Estimated by a model fitted to DFT

At the estimated HSE06 hybrid DFT level, the $\mathrm{F_{i}}$–$\mathrm{In_{Si}}$ pair in 4H-CSi (remark: shallow levels aren't counted) shows an E(0/+) - E$_{VBM}$ of 0.08 eV. According to surrogate HSE06 hybrid DFT, the $\mathrm{Mg_{Zn}}$–$\mathrm{As_{O}}$ pair in wurtzite OZn [P6$_{3}$mc, #186] (remark: shallow levels aren't counted) has an E(3+/4+) - E$_{VBM}$ of 0.07 eV. According to surrogate HSE06 hybrid DFT, I on O's site next to interstitial Cu in β-Ga2O3 [C2/m] has a binding energy of the complex (> 0 is attractive) for neutral defects of 0.92 eV. At the ML-predicted HSE06 hybrid DFT level, the $\mathrm{N_{i}}$–$\mathrm{Cl_{O}}$ pair in alpha-Al$_{2}$O$_{3}$ [R$\bar{3}$c, #167] shows a binding energy of the complex (> 0 is attractive) for ($\mathrm{Cl_{O}}$-$\mathrm{N_{i}}$)$^{2+}$ from $\mathrm{Cl_{O}}^{+}$ + $\mathrm{N_{i}}^{+}$ of -0.16 eV. At the estimated HSE06 hybrid DFT level, the $\mathrm{Cr_{i}}$–$\mathrm{V_{W}}$ pair in tungstenite (S$_{2}$W) [P6$_{3}$/mmc, #194] (remark: shallow levels aren't counted) shows an E(2-/-) - E$_{VBM}$ of 1.47 eV. At the surrogate HSE06 hybrid DFT level, the $\mathrm{O_{i}}$–$\mathrm{Ga_{O}}$ pair in A-La$_{2}$O$_{3}$ (remark: shallow levels aren't counted) shows an E(4-/3-) - E$_{VBM}$ of 4.7 eV. At the ML-estimated HSE06 hybrid DFT level, the $\mathrm{W_{Hf}}$–$\mathrm{Be_{Hf}}$ pair in monoclinic HfO$_{2}$ (remark: shallow levels aren't counted) shows an E(3-/2-) - E$_{VBM}$ of 5.31 eV. At the ML-estimated HSE06 hybrid DFT level, Be on C's site next to Y on C's site in C [Fd-3m] shows a binding energy of the complex (> 0 is attractive) for ($\mathrm{Be_{C}}$-$\mathrm{Y_{C}}$)$^{2-}$ from $\mathrm{Be_{C}}^{2-}$ + $\mathrm{Y_{C}}^{0}$ of 1.81 eV.